Approximate values from a learned model (not calculations).

With ML-r2SCAN+U, we obtain for KV3Ni3As3O17 (space group P21/c) a gap to the next-higher conduction band in the same spin channel of 0.0 eV.
With ML-r2SCAN meta-GGA, we obtain for Cu2NbO4F (space group P4/nmm) a gap to the next-higher conduction band in the same spin channel of 0.0 eV.
With ML-r2SCAN+U, we obtain for PbVF4 (space group Cmmm) a gap to the next-higher conduction band in the same spin channel of 1.2 eV.
With ML-r2SCAN+U, we obtain for copper rubidium iridium oxide (CuRbIrO6) (space group P-31c) a gap to the next-higher conduction band in the same spin channel of 0.0 eV.
Calculations on copper manganese yttrium selenide (CuMnYSe3) (space group P21/m) with ML-r2SCAN meta-GGA yield a gap to the next-higher conduction band in the same spin channel of 0.3 eV.
Calculations on potassium gadolinium bismuth sulfide (K4Gd3BiS8) (space group R-3m) with ML-r2SCAN meta-GGA yield a gap to the next-higher conduction band in the same spin channel of 0.0 eV.
With ML-r2SCAN+U, we obtain for cadmium manganese oxide (CdMn4O8) (space group R-3m) a gap to the next-higher conduction band in the same spin channel of 0.1 eV.
Calculations on Sr3CrFe3F17 (space group Pcca) with ML-r2SCAN+U yield a gap to the next-higher conduction band in the same spin channel of 0.0 eV.
Calculations on Rb4UO5 (space group I4) with ML-r2SCAN meta-GGA yield a gap to the next-higher conduction band in the same spin channel of 0.2 eV.
With ML-r2SCAN meta-GGA, we obtain for EuSbO4 (space group I41/a) a gap to the next-higher conduction band in the same spin channel of 0.0 eV.
With ML-r2SCAN+U, we obtain for Sr3NiSb2O9 (space group P63/mmc) a gap to the next-higher conduction band in the same spin channel of 0.5 eV.
With ML-r2SCAN+U, we obtain for copper aluminum vanadium oxide (CuAlVO5) (space group C2/c) a gap to the next-higher conduction band in the same spin channel of 0.0 eV.